## a-In-Se-Ga (34 at.% Se and 21 at.% Ga, balance In)
ML-r2SCAN with HSE06's shift results
remark: a learned potential made the glass; this method failed a lab check
predicted Tauc-plot optical bandgap: 0.5 eV

## amorphous Lu52Si27Ta21 oxynitride with 19% N
ML-r2SCAN with HSE06's shift results
remark: a learned potential made the glass; this method failed a lab check
predicted Tauc-plot optical bandgap: 4.1 eV

## amorphous B37Si32N31 oxynitride with 12% N
ML-r2SCAN with HSE06's shift results
remark: a learned potential made the glass; this method failed a lab check
predicted Tauc-plot optical bandgap: 4.7 eV

## amorphous N83Y9Zr8 oxynitride with 41% N
ML-r2SCAN with HSE06's shift results
remark: a learned potential made the glass; this method failed a lab check
predicted Tauc-plot optical bandgap: 4.1 eV

## amorphous Sb51Co8Te41
ML-r2SCAN with HSE06's shift results
remark: a learned potential made the glass; this method failed a lab check
predicted Tauc-plot optical bandgap: 0.5 eV

## a-Sb-Se-Te (38 at.% Se and 14 at.% Te, balance Sb)
ML-r2SCAN with HSE06's shift results
remark: a learned potential made the glass; this method failed a lab check
predicted Tauc-plot optical bandgap: 0.8 eV

## amorphous Hf-As alloy (38 at.% As, balance Hf)
ML-r2SCAN with HSE06's shift results
remark: a learned potential made the glass; this method failed a lab check
predicted Tauc-plot optical bandgap: 2.8 eV

## amorphous strontium tantalum yttrium aluminum oxide (Ta/(Sr+Ta+Y+Al) = 0.32, Y/(Sr+Ta+Y+Al) = 0.16, Al/(Sr+Ta+Y+Al) = 0.07)
ML-r2SCAN with HSE06's shift results
remark: a learned potential made the glass; this method failed a lab check
predicted Tauc-plot optical bandgap: 5.2 eV

## amorphous C48Si29Al23 oxynitride with 39% N
ML-r2SCAN with HSE06's shift results
remark: a learned potential made the glass; this method failed a lab check
predicted Tauc-plot optical bandgap: 4.5 eV

## amorphous bismuth tellurium aluminum tungsten oxide (Te/(Bi+Te+Al+W) = 0.3, Al/(Bi+Te+Al+W) = 0.18, W/(Bi+Te+Al+W) = 0.12)
ML-r2SCAN with HSE06's shift results
remark: a learned potential made the glass; this method failed a lab check
predicted Tauc-plot optical bandgap: 3.7 eV

## a-Ti-Zr-O (cation ratio Ti:Zr = 75:25)
ML-r2SCAN with HSE06's shift results
remark: a learned potential made the glass; this method failed a lab check
predicted Tauc-plot optical bandgap: 4.1 eV

## a-Te-S-Ge (33 at.% S and 28 at.% Ge, balance Te)
ML-r2SCAN with HSE06's shift results
remark: a learned potential made the glass; this method failed a lab check
predicted Tauc-plot optical bandgap: 0.9 eV

## amorphous tin titanium gallium oxide (Sn0.81Ti0.11Ga0.08O1.96)
ML-r2SCAN with HSE06's shift results
remark: a learned potential made the glass; this method failed a lab check
predicted Tauc-plot optical bandgap: 2.7 eV

## a-SiZrAlON (29.3 at.% Si, 8.6 at.% Zr, 2.9 at.% Al, 17.8 at.% O and 41.5 at.% N)
ML-r2SCAN with HSE06's shift results
remark: a learned potential made the glass; this method failed a lab check
predicted Tauc-plot optical bandgap: 3.6 eV

## a-SiCaON (35.2 at.% Si, 1.1 at.% Ca, 48.5 at.% O and 15.3 at.% N)
ML-r2SCAN with HSE06's shift results
remark: a learned potential made the glass; this method failed a lab check
predicted Tauc-plot optical bandgap: 5.6 eV

## a-HfScSiON (25.4 at.% Hf, 11.7 at.% Sc, 3.2 at.% Si, 29.9 at.% O and 29.9 at.% N)
ML-r2SCAN with HSE06's shift results
remark: a learned potential made the glass; this method failed a lab check
predicted Tauc-plot optical bandgap: 3.3 eV